Machine-learning estimates, not calculations

We ran ML-HSE06 on the 1NN complex of an extra Fe atom between lattice sites with C on the O sublattice in polar orthorhombic HfO2 (Pca21) and found that its binding energy (positive if they attract) (Fermi level at the conduction band's bottom) is 0.05 eV. We ran estimated HSE06 on an extra Ni atom between lattice sites adjacent to Sn on the Si sublattice in 4H-SiC and found that its fixed-charge binding energy for Sn_Si(0) + Ni_i(+2) → Sn_Si–Ni_i(+2) is 0.04 eV. When gold replacing a silicon atom next to zinc at a silicon site in silicon is calculated with surrogate HSE06, the binding energy (Fermi level at mid-gap) is 1.61 eV. When a Mg_Al substitution paired with a Mn interstitial in wurtzite AlN is calculated with ML-HSE06, the binding energy of the +1 complex is 1.54 eV.